Estimates for ideal, clean interfaces

tetragonal Hf5Te4(110) on top of cubic TiW(110) [bcc (110)] was studied in surrogate r2SCAN+rVV10, where its interfacial work of separation equals 2.24 J/m2.
hexagonal Ti2GaC(0001) on top of cubic LuRh2(111) was studied in surrogate r2SCAN+rVV10, where its interfacial work of separation equals 5.34 J/m2.
β′-NbRu(110) on top of cubic VN(100) was studied in surrogate r2SCAN+rVV10, where its interfacial work of separation equals 3.05 J/m2.
Cmcm FeAl6(100) on Pnnm CaCl2(010) was studied in surrogate r2SCAN+rVV10 (remark: this method failed a lab check: work of separation), where its interfacial work of separation equals 0.46 J/m2.
a film of Rh(111) on VC(110) was studied in surrogate r2SCAN+rVV10 (remark: this method has passed no lab check, and failed one on pairs that react), where its interfacial work of separation equals 5.05 J/m2.
a film of Ga(010) on LaAlO3(10−14) was studied in surrogate r2SCAN+rVV10 (remark: this method failed a lab check: a work of adhesion's change between two substrates), where its interfacial work of separation equals 1.11 J/m2.
Within surrogate r2SCAN+rVV10, tetragonal TaO2(100) on top of orthorhombic YSi(001) is found to have an interfacial work of separation of 1.54 J/m2.
Within surrogate r2SCAN+rVV10, cubic TmMg(100) on top of hexagonal Nb3Se4(10-10) is found to have an interfacial work of separation of 2.24 J/m2.
cubic HfRu(110) on top of zinc-blende ZnTe(110) was studied in surrogate r2SCAN+rVV10 (remark: this method failed a lab check: work of separation), where its interfacial work of separation equals 1.67 J/m2.
Within surrogate r2SCAN+rVV10, L12 CuAu3(100) on top of tetragonal InGaSb2(001) [zincblende (100)] (remark: this method failed a lab check: work of separation) is found to have an interfacial work of separation of 1.68 J/m2.
Within surrogate r2SCAN+rVV10, F-43m GaN(110) on Fm-3m NaF(100) is found to have an interfacial work of separation of 0.49 J/m2.
monoclinic SrSiO3(11-1) on top of orthorhombic Sr2PdO3(001) was studied in surrogate r2SCAN+rVV10, where its interfacial work of separation equals 0.44 J/m2.
Within surrogate r2SCAN+rVV10, Au(111) on Ta-ended Ta2AlC(0001) (211 MAX structure) (remark: this method has passed no lab check, and failed one on pairs that react) is found to have an interfacial work of separation of 3.98 J/m2.
a film of Ir(001) on C49-type TiSi2(001) was studied in surrogate r2SCAN+rVV10 (remark: this method has passed no lab check, and failed one on pairs that react), where its interfacial work of separation equals 5.28 J/m2.
Cmcm ZrSi2(021) on Fm-3m Li2Te(111) was studied in surrogate r2SCAN+rVV10 (remark: this method failed a lab check: work of separation), where its interfacial work of separation equals 0.46 J/m2.
Within surrogate r2SCAN+rVV10, C15 ScNi2(100) on top of cubic CaO(100) (remark: this method failed a lab check: work of separation) is found to have an interfacial work of separation of 1.99 J/m2.
Within surrogate r2SCAN+rVV10, bcc K(110) on top of rhombohedral Bi2Te2S(0001) (remark: this method failed a lab check: work of separation) is found to have an interfacial work of separation of 0.89 J/m2.
Within surrogate r2SCAN+rVV10, cubic Ca(100) on top of cubic CsPbCl3(100) (remark: this method failed a lab check: work of separation) is found to have an interfacial work of separation of 0.92 J/m2.
P-3m1 SiTe2(0001) on Im-3m W(111) was studied in surrogate r2SCAN+rVV10, where its interfacial work of separation equals 2.8 J/m2.
Within surrogate r2SCAN+rVV10, tetragonal InBi(001) on top of tetragonal MoO2(001) is found to have an interfacial work of separation of 1.07 J/m2.
tetragonal InGaAs2(100) [zincblende (110)] on top of cubic CdS(110) was studied in surrogate r2SCAN+rVV10, where its interfacial work of separation equals 1.3 J/m2.
cubic TiN(100) on top of hexagonal Ni3N(0001) was studied in surrogate r2SCAN+rVV10, where its interfacial work of separation equals 2.69 J/m2.
cubic LuNiSb(100) on top of cubic CaS(100) was studied in surrogate r2SCAN+rVV10, where its interfacial work of separation equals 0.85 J/m2.
Within surrogate r2SCAN+rVV10, Fm-3m Pt(100) on Pnma SrNbO3(010) is found to have an interfacial work of separation of 3.23 J/m2.
hexagonal ZrB2(0001) on top of δ-NbN(100) was studied in surrogate r2SCAN+rVV10, where its interfacial work of separation equals 3.55 J/m2.
Within surrogate r2SCAN+rVV10, a film of Ti(0001) on C54-type TiSi2(010) (remark: this method has passed no lab check, and failed one on pairs that react) is found to have an interfacial work of separation of 4.17 J/m2.
Within surrogate r2SCAN+rVV10, tetragonal Nb5Si3(101) on top of TaN(10-11) [P-62m] is found to have an interfacial work of separation of 3.44 J/m2.
C15 ZrW2(100) on top of Td-TaIrTe4(001) was studied in surrogate r2SCAN+rVV10, where its interfacial work of separation equals 1.79 J/m2.
a film of Al(001) on V-terminated VB2(0001) was studied in surrogate r2SCAN+rVV10 (remark: this method has passed no lab check, and failed one on pairs that react), where its interfacial work of separation equals 4.35 J/m2.
tetragonal AlInP2(001) [zincblende (100)] on top of tetragonal InGaAs2(100) [zincblende (110)] was studied in surrogate r2SCAN+rVV10, where its interfacial work of separation equals 0.74 J/m2.
orthorhombic NiSi(011) on top of cubic TmMg(110) was studied in surrogate r2SCAN+rVV10, where its interfacial work of separation equals 3.46 J/m2.
Within surrogate r2SCAN+rVV10, hexagonal Ti(10-11) on top of rhombohedral LiCoO2(10-14) (remark: this method failed a lab check: work of separation) is found to have an interfacial work of separation of 4.42 J/m2.